C3H9SbN6O4 (P-1) | ML-hybrid DFT (HSE06) | predicted energy gap 5.07 eV
orthorhombic Cu2MnGeS4 | ML-HSE06+D3 | predicted energy gap 2.15 eV
LiPu3Se6 (P21/m) | ML-hybrid DFT (HSE06) | predicted energy gap 0.03 eV
InPoBr (Pbca) | ML-G0W0 with spin-orbit coupling | predicted energy gap 1.86 eV
calcium magnesium titanium oxide (CaMgTi10O22) (Pnma) | ML-hybrid DFT (HSE06) | predicted energy gap 4.30 eV
LaNi2GeSb (P4/nmm) | ML-hybrid DFT (HSE06) | predicted energy gap 0.00 eV
Tl2Cd3Ga2Bi6O16 (P2_1/c) | ML-DD-RSH-CAM with spin-orbit coupling | predicted energy gap 3.37 eV
copper magnesium oxide (Cu2MgO4) (Pbcm) | ML-G0W0 with spin-orbit coupling | predicted energy gap 1.55 eV
Rb2WO2Cl4 (Ama2) | ML-hybrid DFT (HSE06) | predicted energy gap 3.97 eV
N10H12F2O2S (P21) | ML-hybrid DFT (HSE06) | predicted energy gap 5.83 eV
Ti2Co2GeSe (P-4m2) | ML-hybrid DFT (HSE06) | predicted energy gap 1.57 eV
strontium thallium nitride (Sr4Tl2N) (P-42_1m) | ML-hybrid DFT (HSE06) | predicted energy gap 0.00 eV
Ba2Pd intermetallic (R-3m) | ML-hybrid DFT (HSE06) | predicted energy gap 0.00 eV
C16H20Br2N4O4 (C2) | ML-hybrid DFT (HSE06) | predicted energy gap 4.08 eV
EuZnSi2O7 (C2) | ML-hybrid DFT (HSE06) | predicted energy gap 0.59 eV
KAgSe2 (P4/mbm) | ML-G0W0 with spin-orbit coupling | predicted energy gap 1.51 eV